Estimated by a model fitted to DFT

According to estimated HSE06, substitutional copper on the zinc site adjacent to a fluorine interstitial defect in zinc-blende ZnSe (F-43m, No. 216) has a complex binding energy for Cu$_{\mathrm{Zn}}^{0}$ + F$_{\mathrm{i}}^{0}$ → (Cu$_{\mathrm{Zn}}$–F$_{\mathrm{i}}$)$^{0}$ (positive means attraction) of 0.46 eV.
According to ML-estimated HSE06, substitutional ruthenium on the silicon site adjacent to substitutional titanium on the silicon site in 4H-SiC (remark: shallow levels aren't counted) has a (+/2+) charge transition level above the VBM of 0.85 eV.